A fitted model's guesses for materials that may not exist (not first-principles results):

amorphous SiO2/HfO2 with a mixed-oxide dipole layer (50% Lu, 50% Cs)
functional: ML-r2SCAN
remark: a learned potential made the glass; this method failed a lab check; the HfO2 is largely crystalline
shift in threshold voltage: -1.09 V

amorphous SiO2/HfO2 with a mixed-oxide dipole layer (50% Gd, 50% Mo)
functional: ML-r2SCAN
remark: a learned potential made the glass; this method failed a lab check; the HfO2 is largely crystalline
shift in threshold voltage: -0.28 V

amorphous SiO2/HfO2 with a mixed-oxide dipole layer (50% Bi, 50% Ra)
functional: ML-r2SCAN
remark: a learned potential made the glass; this method failed a lab check; the HfO2 is largely crystalline
shift in threshold voltage: -1.18 V

amorphous SiO2/HfO2 with a mixed-oxide dipole layer (50% Al, 50% Ta)
functional: ML-r2SCAN
remark: a learned potential made the glass; this method failed a lab check; the HfO2 is largely crystalline
shift in threshold voltage: 0.06 V

amorphous SiO2/HfO2 with a mixed-oxide dipole layer (50% Cs, 50% Pm)
functional: ML-r2SCAN
remark: a learned potential made the glass; this method failed a lab check; the HfO2 is largely crystalline
shift in threshold voltage: -1.25 V

amorphous SiO2–HfO2 dielectric stack whose polonium oxide interlayer contains 3.6×10¹⁴ cations per square centimetre
functional: ML-r2SCAN
remark: a learned potential made the glass; this method failed a lab check; the HfO2 is largely crystalline
shift in threshold voltage: -0.84 V

amorphous SiO2/HfO2 with a mixed-oxide dipole layer (50% Mo, 50% Pr)
functional: ML-r2SCAN
remark: a learned potential made the glass; this method failed a lab check; the HfO2 is largely crystalline
shift in threshold voltage: -0.40 V

amorphous SiO2/HfO2 with a mixed-oxide dipole layer (50% Ga, 50% Nb)
functional: ML-r2SCAN
remark: a learned potential made the glass; this method failed a lab check; the HfO2 is largely crystalline
shift in threshold voltage: 0.00 V

amorphous SiO2/HfO2 with a mixed-oxide dipole layer (75% V, 25% Ti)
functional: ML-r2SCAN
remark: a learned potential made the glass; this method failed a lab check; the HfO2 is largely crystalline
shift in threshold voltage: -0.22 V

amorphous SiO2–HfO2 dielectric stack whose boron oxide interlayer contains 10.9×10¹⁴ cations per square centimetre
functional: ML-r2SCAN
remark: a learned potential made the glass; this method failed a lab check; the HfO2 is largely crystalline
shift in threshold voltage: -0.14 V

amorphous SiO2/HfO2 with a mixed-oxide dipole layer (50% Ce, 50% Sr)
functional: ML-r2SCAN
remark: a learned potential made the glass; this method failed a lab check; the HfO2 is largely crystalline
shift in threshold voltage: -0.73 V

amorphous SiO2/HfO2 with a mixed-oxide dipole layer (75% Mo, 25% Gd)
functional: ML-r2SCAN
remark: a learned potential made the glass; this method failed a lab check; the HfO2 is largely crystalline
shift in threshold voltage: -0.27 V

amorphous SiO2/HfO2 with an oxide layer of 75% Sc and 25% Hg
functional: ML-r2SCAN
remark: a learned potential made the glass; this method failed a lab check; the HfO2 is largely crystalline
shift in threshold voltage: -0.49 V

a-SiO2/(Nd,Sc)Ox/a-HfO2 (interlayer with Nd:Sc = 50:50 and 3.6×10¹⁴ cations cm⁻²)
functional: ML-r2SCAN
remark: a learned potential made the glass; this method failed a lab check; the HfO2 is largely crystalline
shift in threshold voltage: -0.38 V

amorphous SiO2/HfO2 with a mixed-oxide dipole layer (75% W, 25% Nb)
functional: ML-r2SCAN
remark: a learned potential made the glass; this method failed a lab check; the HfO2 is largely crystalline
shift in threshold voltage: -0.20 V

amorphous SiO2/HfO2 with a mixed-oxide dipole layer (75% Pa, 25% Lu)
functional: ML-r2SCAN
remark: a learned potential made the glass; this method failed a lab check; the HfO2 is largely crystalline
shift in threshold voltage: -0.11 V

amorphous SiO2/HfO2 with a mixed-oxide dipole layer (75% Ce, 25% Sr)
functional: ML-r2SCAN
remark: a learned potential made the glass; this method failed a lab check; the HfO2 is largely crystalline
shift in threshold voltage: -0.59 V

a-SiO2/(Ta,Zr)Ox/a-HfO2 (interlayer with Ta:Zr = 50:50 and 10.9×10¹⁴ cations cm⁻²)
functional: ML-r2SCAN
remark: a learned potential made the glass; this method failed a lab check; the HfO2 is largely crystalline
shift in threshold voltage: -0.12 V

amorphous SiO2/HfO2 with an oxide layer of 75% Ba and 25% Ge
functional: ML-r2SCAN
remark: a learned potential made the glass; this method failed a lab check; the HfO2 is largely crystalline
shift in threshold voltage: -1.13 V

amorphous SiO2/HfO2 with a mixed-oxide dipole layer (75% Y, 25% B)
functional: ML-r2SCAN
remark: a learned potential made the glass; this method failed a lab check; the HfO2 is largely crystalline
shift in threshold voltage: -0.31 V

amorphous SiO2/HfO2 with a mixed-oxide dipole layer (50% In, 50% Sr)
functional: ML-r2SCAN
remark: a learned potential made the glass; this method failed a lab check; the HfO2 is largely crystalline
shift in threshold voltage: -0.78 V

amorphous SiO2/HfO2 with a mixed-oxide dipole layer (75% Tb, 25% Ce)
functional: ML-r2SCAN
remark: a learned potential made the glass; this method failed a lab check; the HfO2 is largely crystalline
shift in threshold voltage: -0.45 V

amorphous SiO2/HfO2 with an oxide layer of 50% Al and 50% Bi
functional: ML-r2SCAN
remark: a learned potential made the glass; this method failed a lab check; the HfO2 is largely crystalline
shift in threshold voltage: -0.35 V

amorphous SiO2/HfO2 with a mixed-oxide dipole layer (75% Lu, 25% Sr)
functional: ML-r2SCAN
remark: a learned potential made the glass; this method failed a lab check; the HfO2 is largely crystalline
shift in threshold voltage: -0.50 V

amorphous SiO2–HfO2 dielectric stack whose tantalum oxide interlayer contains 10.9×10¹⁴ cations per square centimetre
functional: ML-r2SCAN
remark: a learned potential made the glass; this method failed a lab check; the HfO2 is largely crystalline
shift in threshold voltage: -0.22 V

amorphous SiO2/HfO2 with a mixed-oxide dipole layer (75% Nd, 25% W)
functional: ML-r2SCAN
remark: a learned potential made the glass; this method failed a lab check; the HfO2 is largely crystalline
shift in threshold voltage: -0.43 V

amorphous SiO2/HfO2 with a mixed-oxide dipole layer (50% Ga, 50% Nd)
functional: ML-r2SCAN
remark: a learned potential made the glass; this method failed a lab check; the HfO2 is largely crystalline
shift in threshold voltage: -0.31 V

amorphous SiO2/HfO2 with a mixed-oxide dipole layer (75% Mo, 25% Pa)
functional: ML-r2SCAN
remark: a learned potential made the glass; this method failed a lab check; the HfO2 is largely crystalline
shift in threshold voltage: -0.26 V

amorphous SiO2/HfO2 with an oxide layer of 50% Be and 50% Ta
functional: ML-r2SCAN
remark: a learned potential made the glass; this method failed a lab check; the HfO2 is largely crystalline
shift in threshold voltage: 0.02 V

amorphous SiO2/HfO2 with a mixed-oxide dipole layer (75% Na, 25% Ge)
functional: ML-r2SCAN
remark: a learned potential made the glass; this method failed a lab check; the HfO2 is largely crystalline
shift in threshold voltage: -1.22 V

amorphous SiO2/HfO2 with an oxide layer of N, at 3.6×10¹⁴ cations/cm²
functional: ML-r2SCAN
remark: a learned potential made the glass; this method failed a lab check; the HfO2 is largely crystalline
shift in threshold voltage: -0.93 V

amorphous SiO2/HfO2 with an oxide layer of Ga
functional: ML-r2SCAN
remark: a learned potential made the glass; this method failed a lab check; the HfO2 is largely crystalline
shift in threshold voltage: 0.13 V